Source of all values: a machine-learned model estimating the named method's output, not calculations or measurements. Some random noise has been added.

For one N atom in place of a host Ge atom and the N interstitial on neighbouring sites in germanium, the estimated HSE06 pair stabilization energy (energy saved by combining two neutral defects into a neutral complex) is 2.58 eV.
Going by estimated r2SCAN, the interface segregation energy for the O_i defect at the amorphous Zr0.7La0.3O1.85/Si(001) interface (remark: an idealized interface; a learned potential made the glass) should be about -1.6 eV.
For the Sc interstitial at the buried interface of Sn-covered Si(111) (remark: an idealized interface), estimated r2SCAN gives the bulk-to-interface segregation energy as -1.98 eV.
As for the Pt7Cu/Si(110) interface with an interstitial Nb atom (remark: an idealized interface), the segregation energy (minimum dopant energy over interface sites minus its energy within the semiconductor) with estimated r2SCAN comes out at -2.6 eV.
For a system consisting of the Pd(001)/TiN(001) (rock salt structure) stack with an amount of Cl equivalent to 1.00 ML between the layers (remark: this method has passed no lab check, and failed one on pairs that react), the estimated r2SCAN+rVV10 work of separation (relaxed separated slabs minus the joined interface, per unit area, with the impurity on its preferred side) is 2.0 J/m2.
For a system consisting of one Pd atom in place of a host Sn atom and substitutional Al on the Sn site side by side in litharge-type SnO, the estimated HSE06 neutral binding energy (referenced to the two isolated neutral defects, positive if pairing is favoured) is 0.4 eV.
Applied to the first-neighbour pair formed by the Au_i defect and a single O atom replacing Si in SiGe, ordered as zinc blende (the real alloy is random), estimated HSE06 gives the neutral-state binding energy as 2.01 eV.
Q: What is the estimated HSE06 neutral complex binding energy for the first-neighbour pair formed by the Sb-on-O substitution and the Sb_O substitutional defect in SnO? A: 0.73 eV.
Result for the interface between Mo(110) and W2C(111) (ζ-Fe2N structure) containing 0.43 ML of O (remark: not checked against measurements), estimated r2SCAN level, impurity-modified work of separation: 2.4 J/m².
Method: estimated HSE06; property: defect-pair binding energy; structure: the nearest-neighbour configuration of substitutional Sn on the Ge site and one La atom in place of a host Ge atom in germanium (remark: all defects neutral); value: about 0.6 eV.
